Estimated by a model fitted to DFT

Compound & Functional & Remark & W$_{sep}$ [J m⁻²] \\
\hline
Fddd TiSi2(010) on I41md NbAs(001) & estimated r²SCAN+rVV10 & - & 3.89 \\
SrSn$_{2}$As$_{2}$ (0001)/BaAg$_{5}$ (10$\bar{1}$0) junction & estimated r²SCAN+rVV10 & - & 0.89 \\
Zr (10$\bar{1}$1)/TaN (10$\bar{1}$0) (P$\bar{6}$2m) junction & estimated r²SCAN+rVV10 & - & 5.24 \\
Cu (110)/YCu$_{5}$ (0001) junction & estimated r²SCAN+rVV10 & - & 3.32 \\
WSi$_{2}$ (001)/TiB (101) junction & estimated r²SCAN+rVV10 & - & 4.53 \\
KAuO$_{2}$ (010)/CaHBr (001) junction & estimated r²SCAN+rVV10 & - & 0.11 \\
TbHg (100)/Cu$_{2}$ZnGeTe$_{4}$ (100) junction & estimated r²SCAN+rVV10 & this method failed a lab check: work of separation & 2.29 \\
I41/amd BaCu2O2(001) on F-43m VFeSb(110) & estimated r²SCAN+rVV10 & - & 1.63 \\
MoC (11$\bar{2}$0)/TaN (10$\bar{1}$0) (P$\bar{6}$2m) junction & estimated r²SCAN+rVV10 & - & 6.81 \\
tetragonal MoO$_{2}$ (001)/YAg (100) junction & estimated r²SCAN+rVV10 & - & 4.17 \\
TaSi$_{2}$ (0001)/YH$_{2}$ (111) junction & estimated r²SCAN+rVV10 & - & 2.43 \\
P2/c ScNbO4(110) on Fm-3m BaTe(100) & estimated r²SCAN+rVV10 & - & 0.61 \\
Pm-3m CoAl(110) on P-3m1 Ta2C(0001) & estimated r²SCAN+rVV10 & - & 5.04 \\
V$_{2}$O$_{5}$ (001)/ScVO$_{4}$ (100) junction & estimated r²SCAN+rVV10 & - & 0.46 \\
LaBi (100)/Nb$_{3}$Pt (100) junction & estimated r²SCAN+rVV10 & - & 2.14 \\
CoPt (101)/ScSi (111) junction & estimated r²SCAN+rVV10 & - & 3.29 \\
PdCoO$_{2}$ (01$\bar{1}$5)/PdTe (10$\bar{1}$0) junction & estimated r²SCAN+rVV10 & - & 1.66 \\
Li$_{2}$PdO$_{2}$ (001)/KPrTe$_{2}$ (10$\bar{1}$4) junction & estimated r²SCAN+rVV10 & - & 0.54 \\
Ta$_{6}$S (10$\bar{1}$)/cubic CuI (110) junction & estimated r²SCAN+rVV10 & this method failed a lab check: work of separation & 1.59 \\
Co$_{2}$FeAl (110)/Hf (10$\bar{1}$1) junction & estimated r²SCAN+rVV10 & - & 4.27 \\
YIr$_{2}$ (100)/YbHg (100) junction & estimated r²SCAN+rVV10 & - & 3.07 \\
Bi$_{4}$Te$_{3}$ (10$\bar{1}$4)/TlI (010) junction & estimated r²SCAN+rVV10 & - & 0.3 \\
TaMoN (001)/TbHg (110) junction & estimated r²SCAN+rVV10 & - & 2.08 \\
PaN (100)/NbIr (101) junction & estimated r²SCAN+rVV10 & - & 3.39 \\
Pm-3m TbZn(111) on R-3m MgAl2Se4(0001) & estimated r²SCAN+rVV10 & this method failed a lab check: work of separation & 1.15 \\
HfIr$_{3}$ (110)/CsCl (110) junction & estimated r²SCAN+rVV10 & this method failed a lab check: work of separation & 1.22 \\
LaH$_{2}$ (111)/TlBiS$_{2}$ (0001) junction & estimated r²SCAN+rVV10 & this method failed a lab check: work of separation & 0.67 \\
AcH$_{2}$ (110)/t-ZrO$_{2}$ (100) junction & estimated r²SCAN+rVV10 & this method failed a lab check: work of separation & 1.23 \\
Fm-3m Yb(110) on Fd-3m HfMo2(111) & estimated r²SCAN+rVV10 & - & 2.47 \\
Fm-3m ZrC(100) on P6/mmm CoSn(10-10) & estimated r²SCAN+rVV10 & - & 2.37 \\
Cmcm ZrSi(001) on Pm-3m Ti3AlN(111) & estimated r²SCAN+rVV10 & - & 3.42 \\
Na (110)/PdCoO$_{2}$ (01$\bar{1}$2) junction & estimated r²SCAN+rVV10 & - & 1.51 \\